# Approximate values from a learned model (not simulated directly)

Calculations on orthorhombic Cr$_{2}$SeS$_{2}$ (Immm, orthorhombic) with ML-DFT (r2SCAN) yield an optical dielectric constant calculated with r2SCAN of 12.1. Calculations on trigonal Zn$_{2}$TaN$_{3}$ (P31m, trigonal) with ML-hybrid DFT (HSE06) yield an E$_{f}$ of -0.55 eV/atom. Calculations on rhombohedral RbAg$_{2}$TlBr$_{6}$ (R3, rhombohedral) with ML-r2SCAN+rVV10 yield an E$_{f}$ of -0.79 eV/atom. Calculations on the (102) face of tetragonal ordered Mg$_{0.5}$Cd$_{0.25}$Zn$_{0.25}$Se (I$\bar{4}$2m, tetragonal) with ML-r2SCAN+rVV10 yield a VBM depth below vacuum of 6.22 eV. Calculations on the (103) face of tetragonal Ti$_{3}$Si (I$\bar{4}$2m, tetragonal) with ML-DFT (r2SCAN) yield a WF of 3.71 eV. Calculations on Zn and Hg on each other's sites in HgZnTe2 (I-42d) (charge: 0) with ML-r2SCAN+rVV10 yield an energy cost of swapping two nearby atoms of 0.09 eV. With ML-r2SCAN with HSE06 band edges, we obtain for the $\mathrm{Mg_{i}}$ defect in monoclinic magnesium tungstate (MgWO$_{4}$) (C2/m, monoclinic) (at the defect's most favorable μ limit) (remark: further charges may be stable) a ΔH$_{f}$ (E$_{F}$ = E$_{VBM}$ + E$_{g}$/2) of 0.95 eV. With ML-DFT (r2SCAN), we obtain for Y in Mo at 800 K a ΔG$_{seg}$ (bulk → GB) of -1.41 eV. With ML-DFT (r2SCAN), we obtain for amorphous Si54Ta37Sb9 oxide (remark: a learned potential made the glass) a static relative permittivity of 8.2. With ML-hybrid DFT (HSE06), we obtain for Ba2PN3 (P-1) an estimated band-gap energy of 2.71 eV. Calculations on monoclinic CuTcAg$_{2}$BiO$_{8}$ (P2/m, monoclinic) with ML-r2SCAN+U yield a bulk modulus K of 86 GPa. With ML-HSE06 + SOC, we obtain for AlAs0.375Sb0.625/ZnTe on AlAs0.4375Sb0.5625(001) (remark: this method failed a lab check) an E$_{c}$(ZnTe) - E$_{c}$(AlAs$_{0.375}$Sb$_{0.625}$) of 0.33 eV. With ML-r2SCAN+rVV10 with HSE06 band edges, we obtain for Al vacancy in In4AlSb5 (Cc) (in the growth that favours it most) (remark: further charges may be stable) a ΔH$_{f}$ (E$_{F}$ = E$_{VBM}$ + E$_{g}$/2) of 1.88 eV. Calculations on the (10$\bar{1}$4) face of rhombohedral FeIr$_{2}$Cu (R$\bar{3}$m, rhombohedral) with ML-DFT (PBEsol) yield a WF of 5.18 eV. Calculations on monoclinic NbBPdC (Cm, monoclinic) with ML-DFT (r2SCAN) yield an α$_{V}$/3 at 300 K of 6.6 ppm/°C. With ML-HSEsol, we obtain for Li3Ga3Sn5 (P-43m) an estimated band-gap energy of 0.34 eV.